README: all listed values are machine-learned estimates of what the stated method would give and should not be cited as calculations or measurements. Some random noise has been added.

At the ML-estimated HSE06 level, the binding energy (energy released when two neutral defects form a neutral pair) for a pair of adjacent defects in zinc-blende CdTe comprising Re on the Cd sublattice and an interstitial Cu atom is 0.83 eV.
Q: What is the ML-estimated HSE06 neutral complex binding energy for litharge-type SnO with a single Sn vacancy sitting right next to the Cl interstitial? A: about 0.8 eV.
Evaluating the pair binding energy (energy of the isolated neutral defects minus that of the neutral pair) for the first-neighbour pair formed by an extra Mn atom between lattice sites and a vacancy in Ge with ML-estimated HSE06 gives 2.74 eV.
The ML-estimated r2SCAN result for the relaxed film-substrate work of separation of an overlayer of Ni(001) on Ta-ended ε-TaN-type TaN(0001) with 5.4 F atoms per square nanometre at the buried interface (remark: not checked against measurements) is 2.51 J/m2.
In the case of an interstitial F atom attached to a single N4V defect in silicon, the trap binding energy (last interstitial only, all species neutral, positive if trapped) from ML-estimated HSE06 is about 1.6 eV.
Modelling SiGe with Ni at a site normally held by Si sitting right next to an extra Ni atom between lattice sites with ML-estimated HSE06, one finds that the pair stabilization energy (energy saved by combining two neutral defects into a neutral complex) is 1.19 eV.
Turning to a vacant site bordered by two Mg in substitutional positions in silicon after capturing a single Pd interstitial (remark: all defects neutral), the ML-estimated HSE06 stepwise interstitial binding energy amounts to 2.0 eV.
Estimated bulk-to-interface transfer energy (dopant energy at the best interface site minus that in the semiconductor) for Ag at an interstitial site at the interface that Ge(001) forms with YSb (rock salt) (remark: an idealized interface) (ML-estimated r2SCAN): -2.04 eV.
Entry for an interstitial H atom placed at the Mo3Si-on-Ge(001) interface (remark: an idealized interface): ML-estimated r2SCAN segregation energy per dopant atom = -1.3 eV.
Evaluating the relaxed work of separation (cost per unit area of detaching the film, with the impurity on the more favourable face) for TiN(001) on V2C(110) (ζ-Fe2N structure) with O at a coverage of 0.17 ML trapped beneath the film (remark: this method has passed no lab check, and failed one on pairs that react) with ML-estimated r2SCAN+rVV10 gives about 2.0 J/m².
As for an extra Li atom between lattice sites with a single Cl interstitial as its nearest neighbour in InGaAs2, the binding energy (energy released when two neutral defects form a neutral pair) with ML-estimated HSE06 comes out at 0.4 eV.
For a system consisting of the vacancy-centred AsGa3V cluster in germanium, the ML-estimated HSE06 total binding energy (neutral cluster relative to all its separate neutral parts, positive if bound) is about 3.24 eV.
